compound  method  remark  hole barrier from the first layer into the second [eV]
Ba0.5Sr0.5HfO3/SrZr0.25Ti0.75O3 on KNb0.75Sb0.25O3(001)  an ML model of a dielectric-dependent hybrid+SOC  this method failed a lab check  -0.44
KxNa1−xTaO3 (x = 0.5)/KTaxSb1−xO3 (x = 0.25) heterostructure on Ba0.5Pb0.5SnO3(001)  an ML model of a dielectric-dependent hybrid+SOC  this method failed a lab check  0.22
LaInxLu1−xO3 (x = 0.25)/AgTaxNb1−xO3 (x = 0.5) heterostructure on BaTiO3(001)  an ML model of a dielectric-dependent hybrid+SOC  this method failed a lab check  -0.27
SrxPb1−xSnO3 (x = 0.5)/SrxPb1−xTiO3 (x = 0.5) heterostructure on LaAl0.75Ga0.25O3(001)  an ML model of a dielectric-dependent hybrid+SOC  this method failed a lab check  -0.51
PbSnxTi1−xO3 (x = 0.25)/CaTixGe1−xO3 (x = 0.75) heterostructure on Ba0.5Sr0.5ZrO3(001)  an ML model of a dielectric-dependent hybrid+SOC  this method failed a lab check  0.69
BaTiO3/LaScxIn1−xO3 (x = 0.75) heterostructure on Ba0.5Sr0.5Sn0.25Ti0.75O3(001)  an ML model of a dielectric-dependent hybrid+SOC  this method failed a lab check  0.28
β-Al1.25In0.25Ga0.5O3/β-Al1.5Ga0.5O3 on β-AlGaO3(−201)  an ML model of a dielectric-dependent hybrid+SOC  this method failed a lab check  0.37
β-AlIn0.25Ga0.75O3/β-Ga2O3 on β-Al0.75Ga1.25O3(−201)  an ML model of a dielectric-dependent hybrid+SOC  this method failed a lab check  -0.01